Output of a DFT surrogate (not first-principles results).

When MgGa6Ge3S4 (C2/c) is calculated with ML-r²SCAN, the r2SCAN-BTE orientationally averaged lattice thermal conductivity at room temperature in the isotopically pure limit is 7.7 W/mK.